Estimates from a network trained on simulations for materials that may not exist (not calculations):

[ML-DFT-HSE06] K₂TlVO₄ (space group Pmmn, orthorhombic): estimated bandgap energy = 4.4 eV
[ML-GW (G₀W₀@r²SCAN)] Cs₃HfMn₂F₁₃ (space group P1, triclinic): estimated bandgap energy = 4.9 eV
[ML-DD-r²SCANH with spin-orbit coupling] Na2Se2 (space group P63/mmc): estimated bandgap energy = 2.2 eV
[ML-DFT-HSE06] Li₂CaMg₂SiTe₂ (space group R3̄m, rhombohedral): estimated bandgap energy = 1.2 eV
[ML-DFT-HSE06] RbCaCdBr₅ (space group C2/c, monoclinic): estimated bandgap energy = 4.6 eV
[ML-DFT-HSE06] NdZr2SiW2O9 (space group R-3m) (remark: 4f levels left out): estimated bandgap energy = 1.7 eV
[ML-G0W0 with spin-orbit coupling] Gd2Ti2Ge3SO12 (space group Cmm2): estimated bandgap energy = 3.9 eV
[ML-DFT-HSE06] Sc₄O (space group Cmce, orthorhombic): estimated bandgap energy = 0.0 eV
[ML-DFT-HSE06] TaSb₃O₇ (space group P1, triclinic): estimated bandgap energy = 3.4 eV
[ML-G0W0 with spin-orbit coupling] RaZrO₃ (space group Pm3̄m, cubic): estimated bandgap energy = 5.1 eV
[ML-DFT-HSE06] Sc₆ZnCu₁₀P₆O₃₅ (space group R3̄, rhombohedral): estimated bandgap energy = 3.3 eV
[ML-DFT-HSE06] Sr₈Pa₃RuF₄₄ (space group P1, triclinic): estimated bandgap energy = 2.8 eV
[ML-HSEsol] InBS3 (space group P21/c): estimated bandgap energy = 2.6 eV
[ML-DFT-HSE06] C₄H₃KO₄ (space group P2, monoclinic): estimated bandgap energy = 5.3 eV
[ML-DFT-HSE06] Li₂EuSiSe₄ (space group I4̄2m, tetragonal): estimated bandgap energy = 2.3 eV
[ML-DFT-HSE06] Li₂PuCl₆ (space group P1̄, triclinic): estimated bandgap energy = 2.6 eV
[ML-DFT-HSE06] Cu₂Fe₂O₅ (space group Pnma, orthorhombic): estimated bandgap energy = 2.7 eV
[ML-DD-r²SCANH with spin-orbit coupling] Ag3GaS3 (space group P21/c): estimated bandgap energy = 1.8 eV
[ML-DFT-HSE06] LiGa₆Si₃C₂ (space group R3m, rhombohedral): estimated bandgap energy = 0.0 eV
[ML-DFT-HSE06] Ni₆MnO₈ (space group Fm3̄m, cubic): estimated bandgap energy = 3.5 eV
[ML-DFT-HSE06] La₅NiRe₃O₁₆ (space group P1̄, triclinic): estimated bandgap energy = 1.4 eV
[ML-DFT-HSE06] RbAg2Sm3Se6 (space group C2/m) (remark: 4f levels left out): estimated bandgap energy = 2.2 eV
[ML-DFT-HSE06] CsHgGeS₃ (space group C2/c, monoclinic): estimated bandgap energy = 2.8 eV
[ML-DFT-HSE06] LaH26C34N3O11 (space group P-1): estimated bandgap energy = 3.1 eV
[ML-DFT-HSE06] Rb7InPd3PbCl24 (space group P-1): estimated bandgap energy = 2.2 eV
[ML-DFT-HSE06] LiCu₅I₆ (space group P3m1, trigonal): estimated bandgap energy = 3.0 eV
[ML-DFT-HSE06] RbK₄Br₅ (space group Immm, orthorhombic): estimated bandgap energy = 5.6 eV
[ML-DFT-HSE06] K₂PrSbS₄ (space group C2, monoclinic) (remark: 4f levels left out): estimated bandgap energy = 2.2 eV
[ML-DFT-HSE06] Hg₂NaSbCl₆ (space group Fm3̄m, cubic): estimated bandgap energy = 2.6 eV
[ML-DFT-HSE06] Ba₂CuTaSi₂O₁₀ (space group P4/mmm, tetragonal): estimated bandgap energy = 1.9 eV
[ML-DFT-HSE06] C6H6BrNO2 (space group P21/c): estimated bandgap energy = 3.7 eV
[ML-DFT-HSE06] Na8Al2O7 (space group P6/mmm): estimated bandgap energy = 3.6 eV